{"formula": "monoclinic C5H5Br5", "sg": "P21/c, No. 14", "xc": "ML-r2SCAN+rVV10 shifted to the HSE06 gap", "refractive index at 589 nm": 1.86}
{"formula": "monoclinic LiMgGa2AlTe4", "sg": "P21/c, No. 14", "xc": "an ML model of an independent-particle absorption spectrum (r2SCAN+rVV10, shifted to HSE06's gap)", "refractive index at 589 nm": 3.30}